Machine-learning estimates, not calculations

estimated r2SCAN+rVV10 predicts that Pnma PtGe(011) on Cc Ga2S3(010) (remark: this method failed a lab check: work of separation) has a work of separation of 0.63 J/m².

estimated r2SCAN+rVV10 gives a hexagonal Ti3Se4 (10-10)/InSe (0001) (P-6m2) junction (remark: this method failed a lab check: work of separation) a work of separation of 0.63 J/m².

estimated r2SCAN+rVV10 gives a WC-type ZrTe (10-11)/trigonal Ge2As2Te5 (0001) junction (remark: this method failed a lab check: work of separation) a work of separation of 1.62 J/m².

estimated r2SCAN+rVV10 predicts that P21/m V2O5(001) on P63mc InN(0001)A has a work of separation of 1.42 J/m².